Estimated by a model fitted to DFT

Compound & Method & Remark & Work of separation [J/m²] \\
\hline
P42/mnm RuO2(100) on I4/mcm Ir3Si(101) & ML-predicted r²SCAN+rVV10 & - & 2.38 \\
CaWO$_{4}$(001) covered by Cs$_{2}$ZrCl$_{6}$(100) & ML-predicted r²SCAN+rVV10 & - & 0.24 \\
Zr$_{3}$Te(100) covered by Cu(100) & ML-predicted r²SCAN+rVV10 & - & 2.64 \\
P6/mmm LaZn5(10-10) on I4/mmm In(001) & ML-predicted r²SCAN+rVV10 & - & 1.81 \\
CaSO$_{4}$(001) covered by PdTe(0001) & ML-predicted r²SCAN+rVV10 & this method failed a lab check: work of separation & 0.28 \\
Tm$_{2}$O$_{2}$S(0001) covered by GeS(100) & ML-predicted r²SCAN+rVV10 & - & 0.56 \\
Mg$_{2}$SiO$_{4}$(101) covered by PrHg(110) & ML-predicted r²SCAN+rVV10 & this method failed a lab check: work of separation & 1.53 \\
InBi(102) covered by Zn(0001) & ML-predicted r²SCAN+rVV10 & - & 0.68 \\
RbLaO$_{2}$(10$\bar{1}$4) covered by Dy(10$\bar{1}$0) & ML-predicted r²SCAN+rVV10 & this method failed a lab check: work of separation & 0.96 \\
Fd-3m TiW(110) [bcc (110)] on Pnnm Pd2B(110) & ML-predicted r²SCAN+rVV10 & - & 3.74 \\
Zr$_{5}$Ge$_{3}$(10$\bar{1}$0) covered by MoC(10$\bar{1}$0) & ML-predicted r²SCAN+rVV10 & - & 5.35 \\
TaNi$_{3}$(001) covered by VTc(111) & ML-predicted r²SCAN+rVV10 & - & 4.29 \\
AlB2-type YSi$_{2}$(10$\bar{1}$0) covered by Hf$_{5}$Ge$_{3}$(0001) & ML-predicted r²SCAN+rVV10 & - & 2.93 \\
Fm-3m Co(111) on P-4m2 AlInP2(001) [zincblende (100)] & ML-predicted r²SCAN+rVV10 & this method failed a lab check: work of separation & 1.81 \\
Ba$_{2}$ZrS$_{4}$(001) covered by Tm(10$\bar{1}$0) & ML-predicted r²SCAN+rVV10 & this method failed a lab check: work of separation & 1.32 \\
Pd(111) covered by CoGa(110) & ML-predicted r²SCAN+rVV10 & - & 3.75 \\